Output of a DFT surrogate for real and hypothetical materials (not first-principles results).

Task: estimate the ML model of a learned potential result for non-crystalline SiLaScOxNy (Si:La:Sc = 49:34:17, O:N = 73:27).
Answer: specific mass 4.37 g/cc

Q: What does an ML model of a learned potential give for amorphous Si16As10Se74?
A: The specific mass is 3.61 g/cc.

Q: What does an ML model of a learned potential give for non-crystalline Si0.55Al0.34Sc0.11O1.775?
A: The specific mass is 2.51 g/cc.

Task: estimate the ML model of a learned potential result for non-crystalline Si0.66Mg0.21Al0.08La0.05O1.725.
Answer: specific mass 2.63 g/cc

Q: What does an ML model of a learned potential give for non-crystalline SiTiOxNy (Si:Ti = 66:34, O:N = 78:22)?
A: The specific mass is 2.91 g/cc.

Task: estimate the ML model of a learned potential result for non-crystalline As18S10Te72.
Answer: specific mass 5.39 g/cc

Task: estimate the ML model of a learned potential result for non-crystalline As18Ga22S51Se9.
Answer: specific mass 3.40 g/cc

Q: What does an ML model of a learned potential give for non-crystalline Al8Ge12S58Te22?
A: The specific mass is 3.32 g/cc.

Task: estimate the ML model of a learned potential result for non-crystalline SiMgOxNy (Si:Mg = 70:30, O:N = 66:34).
Answer: specific mass 2.70 g/cc

Task: estimate the ML model of a learned potential result for non-crystalline Sb40Se21Si15Te24.
Answer: specific mass 4.96 g/cc

Q: What does an ML model of a learned potential give for amorphous Mg79Sb21 oxide?
A: The specific mass is 3.59 g/cc.

Task: estimate the ML model of a learned potential result for amorphous S76Zn24 oxide.
Answer: specific mass 3.04 g/cc